A fitted model's guesses for possibly hypothetical materials (not simulated directly):

Calculations on rhombohedral Al₈Ga₂Mg₄Ru₅ (R3̄m, No. 166) with ML-DFT (r2SCAN) yield a plasma energy ħω_p of 3.08 eV.
Calculations on tetragonal Li₂Mn₃O₇P (P4₁2₁2, No. 92) with ML-r²SCAN+U yield a compression modulus of 112 GPa.
Calculations on the (010) surface of KIn3S5 (C2/m) with ML-DFT (r2SCAN) yield an ionization potential of 5.68 eV.
Calculations on amorphous Si57Sr35Mg8 oxide with ML-DFT (r2SCAN) (remark: a learned potential made the glass) yield a predicted energy gap including band tails of 4.32 eV.
Calculations on C6H14NaO8 (P21/c) with ML-hybrid DFT (HSE06) yield a predicted band gap of 5.96 eV.
Calculations on Na3Ag3As2 (R-3m) with ML-HSE06 with spin-orbit coupling yield a predicted band gap of 0.74 eV.
Calculations on monoclinic Bi₂Pd (C2/m, No. 12) with ML-r²SCAN+rVV10 yield a compression modulus of 64 GPa.
With ML-r²SCAN+rVV10, we obtain for amorphous Ta₀.₄₂Sc₀.₃₇Y₀.₁₂Zr₀.₀₉O₁.₉₆₅ (remark: a learned potential made the glass) a formation energy of -3.47 eV per atom.
Calculations on amorphous As19Ge5Te76 with ML-r²SCAN with HSE06's shift (remark: a learned potential made the glass; this method failed a lab check) yield a predicted E_Tauc of 0.62 eV.
Calculations on AgMg(110)/YVO₄(100) with ML-r²SCAN+rVV10 (remark: this method failed a lab check) yield a separation work of 0.89 J m-2.
With ML-DFT (r2SCAN), we obtain for a hexagonal GePd₃(213̄0) slab (P6₃22, No. 182) an electron work function of 4.62 eV.
Calculations on monoclinic Lu₂PtSi₂ (C2/m, No. 12) with ML-DFT (r2SCAN) yield a formation energy from the elements of -1.10 eV per atom.
Calculations on monoclinic F₇HgNa₃ (P2₁, No. 4) with ML-DFT (r2SCAN) yield an electron band mass of 17.8 m₀.
Calculations on trigonal Dy₂GeN₂O₂ (P3̄m1, No. 164) with ML-DFT (r2SCAN) yield an optical dielectric constant calculated with r2SCAN of 4.97.
With ML-hybrid DFT (HSE06), we obtain for the Te(Mg) defect in monoclinic ordered Cd₀.₅Mg₀.₅Te (Cm, No. 8) (remark: further charges may be stable) a trap level Et − Ev (+1/0) of 0.67 eV.
Calculations on a dilute Si impurity in hexagonal Zr (P6/mmm, No. 191) with ML-DFT (r2SCAN) yield an enthalpy of solution from the pure element of -0.95 eV.